Output of a DFT surrogate for materials that may not exist (not simulated directly)

[ML-DFT (r2SCAN)] amorphous Zr92Ni8 oxynitride with 50% N (remark: a learned potential made the glass): dielectric constant κ (static) = 29
[ML-DFT (r2SCAN)] weberite-type TaY3O7 [C222_1]: direction-averaged coefficient of linear thermal expansion (CLTE) at 300 K = 4 ppm/°C
[ML-r²SCAN+rVV10] SnCuLaTeSe2 [P-1], temperature: 300: direction-averaged phonon thermal conductivity of the isotopically pure crystal at 300 K from the Boltzmann transport equation with r2SCAN = 0.7 W m⁻¹ K⁻¹
[ML-r²SCAN+rVV10 with HSE06 band edges] TiS2 [R-3m], H_i center (remark: further charges may be stable): trap level E_t − E_v (0/+1) = 0.7 eV
[ML-DFT (r2SCAN)] RhCrHf2 [Fm-3m]: Drude plasma frequency = 4.1 eV
[ML-r²SCAN+rVV10] amorphous tantalum barium lanthanum oxide (Ba/(Ta+Ba+La) = 0.33, La/(Ta+Ba+La) = 0.29) (remark: a learned potential made the glass): formation energy per atom = -3.4 eV/atom
[ML-DFT (r2SCAN)] amorphous silicon magnesium oxide (Si0.81Mg0.19O1.81) (remark: a learned potential made the glass): predicted E_g including tail states = 4.6 eV
[ML-DFT (r2SCAN)] PtNiLa2N [P4/mmm]: enthalpy of formation = -1.0 eV/atom